Properties predicted by machine learning:

Formula; Space group; Functional; Remark; Highest zone-center phonon frequency [cm⁻¹]
CuNi2Sc; I4/mmm; ML-r2SCAN meta-GGA; without LO-TO splitting; 273
C10H6N2O4; C2/c; ML-r2SCAN meta-GGA; without LO-TO splitting; 3206
CaAc2Te4; Imma; ML-r2SCAN+rVV10; without LO-TO splitting; 172
Cr3Fe3S13Sc2; Fd-3m; ML-r2SCAN+rVV10; without LO-TO splitting; 389
C15Cr2Cu6Ga9Sc3; P1; ML-HSE06 hybrid DFT; without LO-TO splitting; 1206
Ca12Ga5Pd5; Immm; ML-r2SCAN meta-GGA; without LO-TO splitting; 227
BaO6SbSrY; I4/mmm; ML-r2SCANh; without LO-TO splitting; 788
In2P2Sr; P63/mmc; ML-r2SCAN+rVV10; without LO-TO splitting; 286
Eu4H3I3Br2; P-3m1; ML-PBEsol+U; without LO-TO splitting; 916
Zn2In4Ag2TeS8; P-1; ML-r2SCAN+rVV10; without LO-TO splitting; 334
CaGe2Mg2Sr; Pnma; ML-r2SCAN meta-GGA; without LO-TO splitting; 283
ordered SrTe0.25S0.75; P-1; ML-r2SCAN+rVV10; without LO-TO splitting; 237